A substitutional Si impurity at the P site in InP [F4̄3m] was studied in ML-HSE06 (remark: further charges may be stable), where its (0/−) level relative to the valence band maximum equals 0.18 eV. A substitutional Li impurity at the Sr site in Ag₂SrBaTe₂F₂ [P4mm] was studied in ML-HSE06 (remark: further charges may be stable), where its (0/−) level relative to the valence band maximum equals 0.03 eV. Within ML-r2SCAN+rVV10 with HSE06 band edges, Br on Te's site in Te [P3121] (remark: further charges may be stable) is found to have a (0/−) level relative to the valence band maximum of 0.50 eV. Within ML-r2SCAN with HSE06 band edges, interstitial Ti in Ba2TiO3(TeO3) [R3] (remark: further charges may be stable) is found to have a (0/−) level relative to the valence band maximum of 2.62 eV. An Y-on-Mo antisite in Mo₄Y₂O₁₁ [C2/c] was studied in ML-HSE06 (remark: further charges may be stable), where its (0/−) level relative to the valence band maximum equals 1.12 eV. A substitutional Fe impurity at the Ge site in Ge₂SeS [Pmc2₁] was studied in ML-HSE06 (remark: further charges may be stable), where its (0/−) level relative to the valence band maximum equals 1.20 eV. Interstitial H in Al6WO12 [R-3] was studied in ML-DD-RSH-CAM (remark: further charges may be stable), where its (0/−) level relative to the valence band maximum equals 5.67 eV. A substitutional Al impurity at the Hf site in HfCsF₅ [Cmce] was studied in ML-DD-RSH-CAM (remark: further charges may be stable), where its (0/−) level relative to the valence band maximum equals 4.50 eV.